Properties predicted by machine learning for possibly hypothetical materials:

Formula  Theory  Remark  Result
MoS$_{2}$(0001) [P6$_{3}$/mmc]/Rb$_{2}$Se(111) [Fm$\bar{3}$m] heterostructure  ML-r²SCAN+rVV10 with HSE06 band edges  -  CBM of MoS$_{2}$ relative to Rb$_{2}$Se -1.9 eV
GdScO$_{3}$(100) [Pnma]/YHoO$_{3}$(001) [Pnma] heterostructure, fit 4  ML-r²SCAN+rVV10 with HSE06 band edges  4f levels left out  CBM of GdScO$_{3}$ relative to YHoO$_{3}$ -0.6 eV
R-3c Al2O3(0001) on P63/mmc SrIn2P2(0001)  ML-r²SCAN+rVV10 with HSE06 band edges  -  CBM of Al$_{2}$O$_{3}$ relative to SrIn$_{2}$P$_{2}$ 3.7 eV
Sb$_{2}$S$_{3}$(100) [Pnma]/ZnTe(100) [F$\bar{4}$3m] heterostructure, fit 3  ML-r²SCAN+rVV10 with HSE06 band edges  -  CBM of Sb$_{2}$S$_{3}$ relative to ZnTe -1.5 eV
Na$_{4}$OI$_{2}$(001) [I4/mmm]/MgRh$_{2}$O$_{4}$(111) [Fd$\bar{3}$m] heterostructure  ML-r²SCAN+rVV10 with HSE06 band edges  -  CBM of Na$_{4}$OI$_{2}$ relative to MgRh$_{2}$O$_{4}$ 0.1 eV
LaBO$_{3}$(101) [Pnma]/LaGaO$_{3}$(110) [Pnma] heterostructure  ML-r²SCAN+rVV10 with HSE06 band edges  -  CBM of LaBO$_{3}$ relative to LaGaO$_{3}$ 1.2 eV
trigonal La2O2S(01-11)/Ta2ErO6(110) (P42/mnm) heterojunction  ML-r²SCAN+rVV10 with HSE06 band edges  4f levels left out  CBM of La$_{2}$O$_{2}$S relative to Ta$_{2}$ErO$_{6}$ 0.4 eV
MgNb$_{2}$O$_{6}$(100) [Pbcn]/BaWO$_{4}$(001) [I4$_{1}$/a] heterostructure  ML-r²SCAN+rVV10 with HSE06 band edges  -  CBM of MgNb$_{2}$O$_{6}$ relative to BaWO$_{4}$ -0.1 eV